A fitted model's guesses (not simulated directly)

ML-r²SCAN+rVV10 run on Na₂NpPuS₄ (P2/m) finished: me* = 7.9 m0
ML-DFT (r2SCAN) run on Mn₆GaGe (105) (I-4m2) finished: workfunction = 4.21 eV
ML-DFT (r2SCAN) run on silver indium oxide (P6₃/mmc), silver–indium anti-site defect pair, charge: 0 finished: formation energy of a close antisite pair = 4.00 eV
ML-r²SCAN with HSE06's shift run on amorphous S19Ga81 (remark: a learned potential made the glass; this method failed a lab check) finished: estimated Tauc gap energy ET = 1.05 eV